Estimated by a model fitted to DFT

When P63/mmc Zr(0001) on I4/mmm SrGa4(101) is calculated with ML-estimated r2SCAN+rVV10, the ideal work of separation is 2.85 J/m².
When monoclinic ZrSe3 (001) grown on cubic ScN (100) is calculated with ML-estimated r2SCAN+rVV10, the ideal work of separation is 0.6 J/m².
When Pnma SrNbO3(010) on Fm-3m NaBr(100) is calculated with ML-estimated r2SCAN+rVV10 (remark: this method failed a lab check: work of separation), the ideal work of separation is 1.05 J/m².
When tetragonal Nb5Si3 (110) grown on hexagonal Be (0001) is calculated with ML-estimated r2SCAN+rVV10, the ideal work of separation is 3.42 J/m².
When hexagonal NbSi2 (10-10) grown on cubic Ag2O (110) is calculated with ML-estimated r2SCAN+rVV10 (remark: this method failed a lab check: work of separation), the ideal work of separation is 3.45 J/m².
When bcc Li (100) grown on tetragonal CuAu (110) is calculated with ML-estimated r2SCAN+rVV10, the ideal work of separation is 2.4 J/m².
When P4/nmm NdOBr(001) on Fm-3m NaH(100) is calculated with ML-estimated r2SCAN+rVV10, the ideal work of separation is 0.16 J/m².
When tetragonal Hf2Si (001) grown on tetragonal K2MgH4 (001) is calculated with ML-estimated r2SCAN+rVV10 (remark: this method failed a lab check: work of separation), the ideal work of separation is 0.61 J/m².
When Pm-3n W(100) on Fm-3m Ni(111) is calculated with ML-estimated r2SCAN+rVV10, the ideal work of separation is 5.05 J/m².
When pyrite-type PtAs2 (110) grown on cubic GeTe (110) is calculated with ML-estimated r2SCAN+rVV10, the ideal work of separation is 1.33 J/m².
When orthorhombic Cu2GeTe3 (101) grown on fcc Pt (111) is calculated with ML-estimated r2SCAN+rVV10, the ideal work of separation is 2.21 J/m².
When monoclinic Ni5Ge3 (100) grown on cubic GaSb (110) is calculated with ML-estimated r2SCAN+rVV10 (remark: this method failed a lab check: work of separation), the ideal work of separation is 1.99 J/m².